Formula & Space group & Case & Method & Remark & Result \\
\hline
RbPrSe$_{2}$ & R3c & - & ML-GW (G0W0@r2SCAN) & 4f levels left out & estimated band gap 3.42 eV \\
ZnGa$_{4}$Sb$_{4}$Se(11$\bar{2}$0) slab & R3m & from the bulk band edges & ML-HSE06 & - & IP 4.79 eV \\
ScFeAs & P$\bar{6}$2m & - & ML-r²SCAN & - & Drude plasma frequency 1.69 eV \\
a-Al$_{0.73}$Ge$_{0.23}$In$_{0.04}$O$_{x}$ & - & - & ML-r2SCAN+rVV10 & a learned potential made the glass & formation energy per atom -2.77 eV atom⁻¹ \\
La$_{2}$Pd$_{4}$Ga$_{3}$Sb & P$\bar{4}$m2 & - & ML-r²SCAN & - & intrinsic resistivity at 300 K 53 μΩ-cm \\
La$_{0.6}$Dy$_{0.4}$O$_{1.5}$–GaN interface & - & - & ML-r2SCAN with hybrid band edges & a learned potential made the glass; this method failed a lab check; 4f levels left out & conduction-band offset ΔE$_{c}$ (La$_{0.6}$Dy$_{0.4}$O$_{1.5}$ minus GaN) 1.56 eV \\
Pt$_{2}$Si(101) on a La$_{2}$O$_{2}$Te(101) substrate & - & - & ML-r2SCAN+rVV10 with HSE06 band edges & this method failed a lab check & n-type Schottky barrier height 2.23 eV \\
Hf(HPO$_{4}$)F$_{2}$ & P2$_{1}$/c & - & ML-r²SCAN & - & bulk elastic modulus 39.0 GPa \\